Surrogate-model predictions

Crystal; Space group; System; Method; Remark; Result
2H-AlN; -; nearest-neighbor O_{N}–Zr_{Al} pair; estimated HSE06; -; binding energy for O_{N}⁻¹ + Zr_{Al}⁻¹ ⇌ (O_{N}–Zr_{Al})⁻² (energy released on pairing) 1.5 eV
zinc blende ZnTe; -; tantalum hopping between interstitial positions, q = 0; estimated r2SCAN; -; migration barrier 1.42 eV
diamond cubic Si; Fd-3m, no. 227; nearest-neighbor F_{i}–K_{i} pair; ML-HSE06; shallow levels aren't counted; ε(+2/0) − E_v 0.34 eV
tetragonal TiSrO3; -; fluorine hopping between interstitial positions, q = +1; estimated r2SCAN; -; migration barrier 1.73 eV
orthorhombic HfO2; Pca21, no. 29; nearest-neighbor Li_{Hf}–W_{Hf} pair; surrogate HSE06; shallow levels aren't counted; ε(−3/−4) − E_v 5.29 eV
diamond-cubic Ge; -; nearest-neighbor Zn_{Ge}–Cl_{i} pair; ML-HSE06; -; binding energy for neutral pair from neutral constituents (energy released on pairing) 1.66 eV
β-Si3N4; P63/m, no. 176; nearest-neighbor Nb_{Si}–O_{N} pair; ML-predicted HSE06; -; binding energy for Nb_{Si}⁻¹ + O_{N}⁻¹ ⇌ (Nb_{Si}–O_{N})⁻² (energy released on pairing) 1.57 eV
diamond (C); -; nearest-neighbor V_{C}–Na_{i} pair; ML-HSE06; shallow levels aren't counted; ε(−1/−2) − E_v 5.25 eV
fluorite-type CaF2; -; vanadium hopping between interstitial positions, q = +1; ML-predicted r2SCAN; -; migration barrier 1.61 eV
InGaZnO4; P2/m; W on In's site next to Y on Ga's site, an ordered alloy; estimated HSE06; -; binding energy for neutral pair from neutral constituents (energy released on pairing) 0.12 eV
hexagonal BN; -; nearest-neighbor Nb_{B}–Fe_{i} pair; ML-HSE06; shallow levels aren't counted; ε(0/−1) − E_v 4.37 eV
Al2O3; R-3c; Te migration by the interstitial mechanism, corundum, charge +4; ML-estimated r2SCAN; -; migration barrier 3.74 eV